AgLa4Pd2 (I-42d)
functional: ML-r2SCAN
bare plasma frequency ω_pl: 1.8 eV